ML-r2SCAN gives the (0001) surface of Hf10Ir6As5 (P63/mmc) a surface energy per unit area of 1.61 J m⁻².
ML-r2SCAN predicts that the (11-20) face of Ba2GaO6Sb (No. 148) has a surface energy per unit area of 1.16 J m⁻².
ML-r2SCAN+rVV10 gives the (010) face of As3Cu3Ge3In4S9 (No. 29) a surface energy per unit area of 0.41 J m⁻².
ML-r2SCAN gives the (10-2) face of As3Cs5Zr (No. 14) a surface energy per unit area of 0.21 J m⁻².
ML-r2SCAN gives the (151) face of Al10Mn2W (No. 63) a surface energy per unit area of 1.54 J m⁻².
ML-r2SCAN predicts that the (01-11) surface of Sr9Ca3In8Ge12 (P-3) has a surface energy per unit area of 0.70 J m⁻².
ML-r2SCAN gives the (001) face of Ca2MgPt4Sn3 (No. 115) a surface energy per unit area of 0.96 J m⁻².
ML-r2SCAN gives the (311) face of InPb (No. 225) a surface energy per unit area of 0.35 J m⁻².